1. tetragonal FeSnSbO6 (100) surface (P42nm): ML-r2SCAN+rVV10 surface energy 1.57 J/m²
2. monoclinic Sr2GaSiP (10-1) surface (P21/m): ML-r²SCAN surface energy 0.57 J/m²
3. ZnSe (P3221), (10-13) surface: ML-r2SCAN+rVV10 surface energy 0.49 J/m²
4. tetragonal scandium platinum phosphide (ScPt5P) (P4/mmm), (001) surface plane: ML-r²SCAN surface energy 1.38 J/m²
5. monoclinic CsRb2KV2O7 (001) surface (C2/m): ML-r²SCAN surface energy 0.30 J/m²
6. orthorhombic Sc-Hf-Au compound Sc2HfAu3 (010) surface (Cmcm): ML-r²SCAN surface energy 1.32 J/m²
7. cubic nickel platinum oxide (Ni3PtO) (Pm-3m), (110) surface plane: ML-r²SCAN surface energy 1.66 J/m²
8. MgCd2Cl6 (C2/m), (001) surface: ML-r2SCAN+rVV10 surface energy 0.12 J/m²
9. monoclinic rubidium indium selenide (Rb3InSe3) (C2/m), (10-1) surface plane: ML-r2SCAN+rVV10 surface energy 0.26 J/m²
10. monoclinic ZnGeN2 (11-1) surface (Cc): ML-r2SCAN+rVV10 surface energy 2.16 J/m²
11. CsPd2P4 (I4/mmm), (116) surface: ML-LDA surface energy 0.61 J/m²
12. CuZr2 (Pnnm), (120) surface: ML-r2SCAN+U+rVV10 surface energy 2.10 J/m²